{"formula": "NiPt₆Bi", "sg": "C2/m", "xc": "ML-r2SCAN", "current spin polarization [%]": 24}
{"formula": "Pu2IrSe6", "sg": "C2/m", "xc": "ML-r²SCAN+rVV10", "reflectivity (633 nm) [%]": 35.6}
{"formula": "CsEuHgTe3", "sg": "Cmcm", "xc": "ML-r²SCAN+rVV10", "reflectivity (550 nm) [%]": 21.1}
{"formula": "NiAl(110) on a CaMoO₄(001) substrate", "xc": "ML-r²SCAN+rVV10", "interface spacing [Å]": 1.96}
{"formula": "Ti₃Ru₂CoP₃", "sg": "Amm2", "xc": "ML-r²SCAN+rVV10", "E_coh [eV/atom]": 5.99}
{"formula": "Co₄AgRh₂", "sg": "Immm", "xc": "ML-r2SCAN", "imaginary part of the dielectric constant due to interband transitions at 1 eV": 45.5}
{"formula": "Ca₂In₂Si₃O₁₀S", "sg": "R3m", "xc": "ML-r²SCAN shifted to the HSE06 gap", "refractive index for 589 nm light polarised parallel to the c-axis": 1.80}
{"formula": "SrZn₃Se₄", "sg": "I4̄2m", "case": "for T = 300 K", "xc": "ML-r2SCAN", "lattice thermal conductivity of a polycrystal with 100 nm grains [W/m·K]": 1.45}
{"formula": "V₂AuRh", "sg": "P4mm", "xc": "ML-r2SCAN", "P-wave velocity VP [km/s]": 4.76}
{"formula": "MgGd₄ON₄", "sg": "I4/m", "xc": "ML-r2SCAN", "separation between the lowest conduction band and the next one of the same spin [eV]": 0.91}
{"formula": "CrNi₂Zn", "sg": "P4/mmm", "xc": "ML-r2SCAN", "normalized volume derivative of the magnetic moment, (V/M)(dM/dV)": 1.38}
{"formula": "(SeCl3)(BCl4)", "sg": "Pnma", "xc": "ML-r2SCAN", "magnetic moment [μ_B/atom]": 0.000}